Q: What does ML-r2SCAN + SOC give for H10RaRb4Zn2 (P-3, trigonal)?
A: The spin splitting ΔE_VB is 0.00 meV.

Task: estimate the ML-r2SCAN result for Ta2Ga3Pd4 (C2/m).
Answer: worst-axis resistivity scaling figure of merit ρ_0 × λ 31.7 ×10⁻¹⁶ Ω m²